Estimated by a model fitted to DFT

At the ML-r2SCAN+rVV10 level, a δ-TaNi3(010)/orthorhombic CuTe(001) stack shows a work of interfacial separation of 2.1 J/m2.
According to ML-r2SCAN+rVV10, a tetragonal Ti3Ge(110)/tetragonal Ti5Te4(100) stack has a work of interfacial separation of 1.4 J/m2.
At the ML-r2SCAN+rVV10 level, an orthorhombic Nb5B6(010)/C11b TaNi2(110) stack shows a work of interfacial separation of 4.6 J/m2.
At the ML-r2SCAN+rVV10 level, a full-Heusler Co2FeAl(110)/matlockite-type NdOCl(001) stack (remark: this method failed a lab check: work of separation) shows a work of interfacial separation of 0.4 J/m2.
At the ML-r2SCAN+rVV10 level, a hexagonal LaZn5(10-10)/tetragonal MnPd(110) stack shows a work of interfacial separation of 2.9 J/m2.
At the ML-r2SCAN+rVV10 level, a cubic CaS(100)/cubic BaZrO3(100) stack shows a work of interfacial separation of 1.5 J/m2.
According to ML-r2SCAN+rVV10, Pnma SrNbO3(100) on Fddd TiSi2(111) has a work of interfacial separation of 2 J/m2.
According to ML-r2SCAN+rVV10, a hexagonal YSF(0001)/trigonal MgI2(0001) stack has a work of interfacial separation of 0.3 J/m2.
According to ML-r2SCAN+rVV10, a tetragonal CuAu(001)/hexagonal CaAgP(10-10) stack (remark: this method failed a lab check: work of separation) has a work of interfacial separation of 2.6 J/m2.
According to ML-r2SCAN+rVV10, a hexagonal SrAg5(0001)/tetragonal SnO2(101) stack (remark: this method failed a lab check: work of separation) has a work of interfacial separation of 2.1 J/m2.
At the ML-r2SCAN+rVV10 level, a tetragonal NbTe4(100)/zircon-type ThSiO4(100) stack (remark: this method failed a lab check: work of separation) shows a work of interfacial separation of 0.5 J/m2.
According to ML-r2SCAN+rVV10, a cubic ZrRu(110)/tetragonal Pt2Si(101) stack has a work of interfacial separation of 3.5 J/m2.
At the ML-r2SCAN+rVV10 level, Pm-3m VIr3(110) on Fm-3m TaC(100) shows a work of interfacial separation of 3.6 J/m2.
At the ML-r2SCAN+rVV10 level, a body-centered cubic Mo(100)/monoclinic ZrSe3(101) stack (remark: this method failed a lab check: work of separation) shows a work of interfacial separation of 2.9 J/m2.
According to ML-r2SCAN+rVV10, a tetragonal Hf2Ge(112)/rhombohedral Sr2NI(10-14) stack (remark: this method failed a lab check: work of separation) has a work of interfacial separation of 1.6 J/m2.
At the ML-r2SCAN+rVV10 level, Fm-3m Pt(110) on R-3m RbTbSe2(10-14) (remark: this method failed a lab check: work of separation) shows a work of interfacial separation of 1.6 J/m2.